Neural-network predictions for real and hypothetical materials (not calculations)

We ran ML-r2SCAN meta-GGA on Pd3Pt2Au2 (P-3m1) and found that its cohesive energy with spin-orbit coupling is 4.29 eV/atom.